Surrogate-model predictions

Within estimated r2SCAN+rVV10, the L12 VRh3 (110)/rhombohedral RbSmO2 (10-14) interface (remark: this method failed a lab check: work of separation) is found to have a work of separation W_sep of 1.57 J/m2. Within estimated r2SCAN+rVV10, the orthorhombic Ni3B (010)/cubic FeNi3 (111) interface is found to have a work of separation W_sep of 4.96 J/m2. Within estimated r2SCAN+rVV10, Fm-3m HfC(100) on F-43m ErAuSn(110) (remark: this method failed a lab check: work of separation) is found to have a work of separation W_sep of 2.03 J/m2. the kagome CoSn (0001)/hexagonal FeSn (0001) interface was studied in estimated r2SCAN+rVV10, where its work of separation W_sep equals 4.13 J/m2. the cubic LaSn3 (110)/rhombohedral CaCN2 (11-20) interface was studied in estimated r2SCAN+rVV10 (remark: this method failed a lab check: work of separation), where its work of separation W_sep equals 1.05 J/m2. the fcc Cu (111)/orthorhombic OsP2 (010) interface was studied in estimated r2SCAN+rVV10 (remark: this method failed a lab check: work of separation), where its work of separation W_sep equals 2.7 J/m2. Within estimated r2SCAN+rVV10, P6/mmm ScB2(10-11) on P21/m Ir4Si5(001) is found to have a work of separation W_sep of 3.18 J/m2. Within estimated r2SCAN+rVV10, the monoclinic ZrTe3 (10-1)/hexagonal PtSn (10-10) interface is found to have a work of separation W_sep of 0.88 J/m2. Within estimated r2SCAN+rVV10, the tetragonal CuInS2 (101)/rhombohedral B6As (01-12) interface is found to have a work of separation W_sep of 2.08 J/m2. Cmc21 Si2N2O(110) on Pnma Ca2Ge(001) was studied in estimated r2SCAN+rVV10, where its work of separation W_sep equals 2.01 J/m2. Within estimated r2SCAN+rVV10, the hexagonal Nb3Te4 (10-10)/rutile IrO2 (100) interface is found to have a work of separation W_sep of 2.21 J/m2. the hexagonal YB2 (10-11)/triclinic Ca2V2O7 (001) interface was studied in estimated r2SCAN+rVV10 (remark: this method failed a lab check: work of separation), where its work of separation W_sep equals 1.57 J/m2.